Estimates from a network trained on simulations for possibly hypothetical materials (not calculations)

Calculations on C10H15BiO2 [No. 2] with ML-DFT-HSE06 yield a predicted VBM–CBM gap of 4.36 eV.
With ML-DFT-HSE06, we obtain for RbNbS3 [P21/m] a predicted VBM–CBM gap of 1.20 eV.
Calculations on H8O9PbSSe7 [No. 2] with ML-DFT-HSE06 yield a predicted VBM–CBM gap of 3.25 eV.
With ML-GW (G0W0 from r2SCAN), we obtain for Ga2S3SeZn [No. 1] a predicted VBM–CBM gap of 3.62 eV.
Calculations on NiRe3W4 [No. 229] with ML-DFT-HSE06 yield a predicted VBM–CBM gap of 0.00 eV.
With ML-evGW0, we obtain for MnFe2S4 [I-4] a predicted VBM–CBM gap of 1.81 eV.
With ML-DFT-HSE06, we obtain for AgF6Na2Ni [No. 14] a predicted VBM–CBM gap of 1.89 eV.
Calculations on MnO7P2Rb [No. 14] with ML-DD-r2SCANH with spin-orbit coupling yield a predicted VBM–CBM gap of 4.74 eV.
Calculations on Ag2GeIn2S6 [No. 9] with ML-DFT-HSE06 yield a predicted VBM–CBM gap of 2.05 eV.
With ML-DD-r2SCANH with spin-orbit coupling, we obtain for CaO6SnW2 [No. 5] a predicted VBM–CBM gap of 1.82 eV.
With ML-HSE06 with spin-orbit coupling, we obtain for KLa2As2RhO8 [Fmm2] a predicted VBM–CBM gap of 2.65 eV.
Calculations on Cu3F27Ga7K2 [No. 165] with ML-DFT-HSE06 yield a predicted VBM–CBM gap of 0.00 eV.